Estimated by a model fitted to DFT

Task: estimate the ML-r²SCAN+rVV10 result for R-3m PtTe(0001) on Cmcm YGe3(001).
Answer: work of separation 1 J/m²

Task: estimate the ML-r²SCAN+rVV10 result for PtF4(010) [Fdd2] grown on HgCdTe2(001) [P-4m2] [zincblende (100)].
Answer: work of separation 0.5 J/m²

Task: estimate the ML-r²SCAN+rVV10 result for Pnma CsPbBr3(010) on I4/mmm XeF2(101).
Answer: work of separation 0.2 J/m²

Task: estimate the ML-r²SCAN+rVV10 result for Pnma LaYO3(001) on I-42d CuInSe2(110).
Answer: work of separation 0.9 J/m²

Q: What does ML-r²SCAN+rVV10 give for TaTe2(20-1) [C2/m] grown on In(001) [I4/mmm]?
A: The work of separation is 0.6 J/m².

Task: estimate the ML-r²SCAN+rVV10 result for Ta2C(01-11) [P-3m1] grown on CoSi2(111) [Fm-3m].
Answer: work of separation 3.4 J/m²

Task: estimate the ML-r²SCAN+rVV10 result for YPt2(110) [Fd-3m] grown on Zr(0001) [P6_3/mmc].
Answer: work of separation 4.2 J/m²

Q: What does ML-r²SCAN+rVV10 give for Sr4As2O(101) [I4/mmm] grown on ZrO2(101) [P4_2/nmc]?
A: The work of separation is 0.9 J/m².

Q: What does ML-r²SCAN+rVV10 give for Ge3N4(10-10) [P31c] grown on As2S3(010) [P2_1/c]?
A: The work of separation is 0.9 J/m².

Q: What does ML-r²SCAN+rVV10 give for R-3m CaCN2(01-12) on Fm-3m KCl(110)?
A: The work of separation is 0.4 J/m².

Task: estimate the ML-r²SCAN+rVV10 result for AlN(10-10) [P6_3mc] grown on IrF3(10-11) [R-3c].
Answer: work of separation 2.2 J/m²

Q: What does ML-r²SCAN+rVV10 give for NiSi(111) [Pnma] grown on Zn2SnO4(001) [Imma] [spinel (100)] (remark: this method failed a lab check: work of separation)?
A: The work of separation is 2 J/m².

Q: What does ML-r²SCAN+rVV10 give for Sr(001)/SiO2(100) (rutile structure) (remark: this method failed a lab check: a work of adhesion's change between two substrates)?
A: The work of separation is 0.9 J/m².

Task: estimate the ML-r²SCAN+rVV10 result for Tl(10-10) [P6_3/mmc] grown on GeS(100) [Pnma] (remark: this method failed a lab check: work of separation).
Answer: work of separation 0.5 J/m²

Q: What does ML-r²SCAN+rVV10 give for SnS(100) [Pnma] grown on V2MoO8(010) [Cmm2]?
A: The work of separation is 0.8 J/m².

Q: What does ML-r²SCAN+rVV10 give for CrO2(110) [P4_2/mnm] grown on Na3OCl(110) [Pm-3m] (remark: this method failed a lab check: work of separation)?
A: The work of separation is 1.1 J/m².

Task: estimate the ML-r²SCAN+rVV10 result for P63/mmc Ru(0001) on R-3m Sb(0001).
Answer: work of separation 1.9 J/m²

Task: estimate the ML-r²SCAN+rVV10 result for Y(0001)/Zr-ended SrZrO3(101) (orthorhombic perovskite type) (remark: this method failed a lab check: a work of adhesion's change between two substrates).
Answer: work of separation 1.7 J/m²

Task: estimate the ML-r²SCAN+rVV10 result for Ti2InN(0001) [P6_3/mmc] grown on BiVO4(010) [Pbcn] (remark: this method failed a lab check: work of separation).
Answer: work of separation 3.9 J/m²

Task: estimate the ML-r²SCAN+rVV10 result for Te2SO7(110) [Pmn2_1] grown on MgB4(001) [Pnma].
Answer: work of separation 1.9 J/m²

Task: estimate the ML-r²SCAN+rVV10 result for Mo3Si(110) [Pm-3n] grown on NbP(001) [I4_1md].
Answer: work of separation 4.6 J/m²

Task: estimate the ML-r²SCAN+rVV10 result for SrWO4(101) [I4_1/a] grown on CuInTe2(110) [I-42d].
Answer: work of separation 0.4 J/m²

Q: What does ML-r²SCAN+rVV10 give for Rb2Se(111) [Fm-3m] grown on CaSe(100) [Fm-3m]?
A: The work of separation is 0.2 J/m².

Task: estimate the ML-r²SCAN+rVV10 result for Pm(0001) [P6_3/mmc] grown on LiI(111) [Fm-3m] (remark: this method failed a lab check: work of separation).
Answer: work of separation 0.8 J/m²

Task: estimate the ML-r²SCAN+rVV10 result for W2B(001) [I4/mcm] grown on BaMgF4(010) [Cmc2_1] (remark: this method failed a lab check: work of separation).
Answer: work of separation 0.6 J/m²

Task: estimate the ML-r²SCAN+rVV10 result for Pb(111) [Fm-3m] grown on Ru(10-10) [P6_3/mmc].
Answer: work of separation 2.9 J/m²

Task: estimate the ML-r²SCAN+rVV10 result for Sc3InN(110) [Pm-3m] grown on BaSe(100) [Fm-3m] (remark: this method failed a lab check: work of separation).
Answer: work of separation 0.9 J/m²

Q: What does ML-r²SCAN+rVV10 give for LaSb(100) [Fm-3m] grown on GaN(110) [F-43m] (remark: this method failed a lab check: work of separation)?
A: The work of separation is 1.8 J/m².

Q: What does ML-r²SCAN+rVV10 give for Al(111)/BeAl2O4(100) (olivine type) (remark: this method failed a lab check: a work of adhesion's change between two substrates)?
A: The work of separation is 1.4 J/m².

Task: estimate the ML-r²SCAN+rVV10 result for CaHCl(001) [P4/nmm] grown on As2O5(100) [P2_12_12_1].
Answer: work of separation 0.9 J/m²

Q: What does ML-r²SCAN+rVV10 give for P-3m1 CaMg2Bi2(0001) on F-43m InSb(111)A?
A: The work of separation is 0.9 J/m².

Task: estimate the ML-r²SCAN+rVV10 result for ScSi(001) [Cmcm] grown on Y2SiO5(11-1) [C2/c] (remark: this method failed a lab check: work of separation).
Answer: work of separation 1.4 J/m²